{"compound": "ordered Cd0.25Hg0.75Te", "space_group": "No. 215", "method": "ML-r2SCAN+rVV10", "direction-averaged coefficient of linear thermal expansion (CLTE) at 300 K [×10⁻⁶ K⁻¹]": 5}
{"compound": "K3CuTe5", "space_group": "No. 63", "method": "ML-r2SCAN, quasi-harmonic to first order", "r²SCAN orientation-averaged coefficient of linear thermal expansion at 300 K [×10⁻⁶ K⁻¹]": 28}
{"compound": "Ti2CoPt9", "space_group": "No. 2", "method": "ML-r2SCAN, quasi-harmonic to first order", "r²SCAN orientation-averaged coefficient of linear thermal expansion at 300 K [×10⁻⁶ K⁻¹]": 9}
{"compound": "Al2Ni3Ag3Pt10", "space_group": "No. 71", "method": "ML-r2SCAN, quasi-harmonic to first order", "r²SCAN orientation-averaged coefficient of linear thermal expansion at 300 K [×10⁻⁶ K⁻¹]": 11}
{"compound": "DyAgO2", "space_group": "No. 166", "method": "ML-r2SCAN, quasi-harmonic to first order", "r²SCAN orientation-averaged coefficient of linear thermal expansion at 300 K [×10⁻⁶ K⁻¹]": 3}
{"compound": "Gd3InO6", "space_group": "No. 148", "method": "ML-r²SCAN", "direction-averaged coefficient of linear thermal expansion (CLTE) at 300 K [×10⁻⁶ K⁻¹]": 6}
{"compound": "Al9P", "space_group": "No. 83", "method": "ML-r2SCAN+rVV10", "direction-averaged coefficient of linear thermal expansion (CLTE) at 300 K [×10⁻⁶ K⁻¹]": 18}
{"compound": "Ba2YIn2Si3Sb3O20", "space_group": "No. 155", "method": "ML-r2SCAN, quasi-harmonic to first order", "r²SCAN orientation-averaged coefficient of linear thermal expansion at 300 K [×10⁻⁶ K⁻¹]": 4}
{"compound": "Co4Ge3", "space_group": "Ccce", "method": "ML-r2SCAN, quasi-harmonic to first order", "r²SCAN orientation-averaged coefficient of linear thermal expansion at 300 K [×10⁻⁶ K⁻¹]": 13}
{"compound": "MgSc2TiS6", "space_group": "R-3", "method": "ML-r²SCAN", "direction-averaged coefficient of linear thermal expansion (CLTE) at 300 K [×10⁻⁶ K⁻¹]": 13}
{"compound": "BaCaIn2Sn2P4", "space_group": "No. 194", "method": "ML-r2SCAN+rVV10", "direction-averaged coefficient of linear thermal expansion (CLTE) at 300 K [×10⁻⁶ K⁻¹]": 11}
{"compound": "BiGaWO6", "space_group": "P-31c", "method": "ML-r²SCAN", "direction-averaged coefficient of linear thermal expansion (CLTE) at 300 K [×10⁻⁶ K⁻¹]": 9}
{"compound": "ScC", "space_group": "No. 225", "method": "ML-r2SCAN, quasi-harmonic to first order", "r²SCAN orientation-averaged coefficient of linear thermal expansion at 300 K [×10⁻⁶ K⁻¹]": 8}
{"compound": "La4ZrN4", "space_group": "No. 166", "method": "ML-r2SCAN+rVV10, quasi-harmonic to first order", "r²SCAN orientation-averaged coefficient of linear thermal expansion at 300 K [×10⁻⁶ K⁻¹]": 8}
{"compound": "FeAl2O4", "space_group": "No. 1", "method": "ML-r²SCAN", "direction-averaged coefficient of linear thermal expansion (CLTE) at 300 K [×10⁻⁶ K⁻¹]": 7}
{"compound": "HoP", "space_group": "No. 225", "method": "ML-r2SCAN, quasi-harmonic to first order", "r²SCAN orientation-averaged coefficient of linear thermal expansion at 300 K [×10⁻⁶ K⁻¹]": 9}
{"compound": "Pd2As3", "space_group": "No. 164", "method": "ML-r²SCAN", "direction-averaged coefficient of linear thermal expansion (CLTE) at 300 K [×10⁻⁶ K⁻¹]": 13}
{"compound": "ThCu2Ge2O6", "space_group": "No. 6", "method": "ML-r2SCAN, quasi-harmonic to first order", "r²SCAN orientation-averaged coefficient of linear thermal expansion at 300 K [×10⁻⁶ K⁻¹]": 7}
{"compound": "Zn2SeS", "space_group": "P3m1", "method": "ML-r²SCAN", "direction-averaged coefficient of linear thermal expansion (CLTE) at 300 K [×10⁻⁶ K⁻¹]": 8}
{"compound": "BeEuF4", "space_group": "No. 141", "method": "ML-r2SCAN, quasi-harmonic to first order", "r²SCAN orientation-averaged coefficient of linear thermal expansion at 300 K [×10⁻⁶ K⁻¹]": 16}
{"compound": "InTa7O19", "space_group": "No. 188", "method": "ML-r²SCAN", "direction-averaged coefficient of linear thermal expansion (CLTE) at 300 K [×10⁻⁶ K⁻¹]": 5}
{"compound": "Sc2N", "space_group": "No. 141", "method": "ML-r2SCAN, quasi-harmonic to first order", "r²SCAN orientation-averaged coefficient of linear thermal expansion at 300 K [×10⁻⁶ K⁻¹]": 7}
{"compound": "BaCa7Te8O32", "space_group": "No. 81", "method": "ML-r2SCAN, quasi-harmonic to first order", "r²SCAN orientation-averaged coefficient of linear thermal expansion at 300 K [×10⁻⁶ K⁻¹]": 11}
{"compound": "SnSeTe", "space_group": "No. 14", "method": "ML-r2SCAN+rVV10, quasi-harmonic to first order", "r²SCAN orientation-averaged coefficient of linear thermal expansion at 300 K [×10⁻⁶ K⁻¹]": 17}